Approximate values: calculated results with some random noise added.

The entry for Al₃W/HfSiO₄ (remark: a learned potential made the glass; doubtful) records the approximate r²SCAN with HSE06 band edges ΦBp as about 5.1 eV.
Method: approximate r²SCAN with hybrid band edges; property: VBM of MoS₂ relative to Lu₀.₉Al₀.₁O₁.₅; structure: monolayer MoS₂ with a Lu₀.₉Al₀.₁O₁.₅ overlayer (remark: a learned potential made the glass; this method failed its lab check); value: about 0.24 eV.
In the approximate r²SCAN with HSE06 band edges description of CoSi on c-BN(110) (remark: this method failed its lab check), the ΦBp is about 3.00 eV.
The approximate r²SCAN+rVV10 with HSE06 band edges value of the ΦBp for Pm-3m LaMg(110) on Pmc21 ScAlN2(110) [wurtzite (10-10)] (remark: this method failed a lab check: a barrier's change between two metals on one substrate) is 3.0 eV.
As for the monolayer MoS₂/Ni(111) interface (remark: this method failed a lab check: a barrier's change between two contacts, against spectra), the ΦBp with approximate r²SCAN+rVV10 with HSE06 band edges comes out at about 0.94 eV.
Density functional theory with approximate r²SCAN with HSE06 band edges puts the ΦBp for PtSn on AlGaN₂(000-1) (remark: this method failed its lab check) at 1.50 eV.
Density functional theory with approximate r²SCAN+rVV10 with HSE06 band edges puts the ΦBp for a monoclinic MoTe₂(001) contact to orthorhombic Sn₂S₃(001) (remark: this method failed a lab check: a barrier's change between two metals on one substrate) at about 0.57 eV.
Within the approximate r²SCAN+rVV10 with HSE06 band edges approximation, the ΦBp for a cubic CoAl(100) contact to rhombohedral La₄Ti₃O₁₂(0001) (remark: this method failed a lab check: a barrier's change between two metals on one substrate) takes the value about 3.8 eV.
The table lists the approximate r²SCAN+rVV10 with HSE06 band edges ΦBp for Aem2 Ta3S2(010) on P-43m Cu3NbS4(110) (remark: this method failed a lab check: a barrier's change between two metals on one substrate) as 0.85 eV.
The ΦBp for ZrCo2 on Si(110) (remark: this method failed its lab check), according to approximate r²SCAN with HSE06 band edges, is 0.61 eV.
With exchange and correlation described by approximate r²SCAN+rVV10 with HSE06 band edges, the ΦBp for a tetragonal HfSiS(001) contact to orthorhombic ZrO₂(100) (remark: this method failed a lab check: a barrier's change between two metals on one substrate) is about 4.5 eV.
